Al<sub>2</sub>NiOsSc<sub>2</sub> [P4/mmm, no. 123] by ML-r2SCAN → predicted band gap 0.00 eV
amorphous AlAcO<sub>3</sub> on 4H-SiC by ML-r2SCAN with hybrid band edges (remark: a learned potential made the glass; this method failed a lab check) → electron barrier 0.68 eV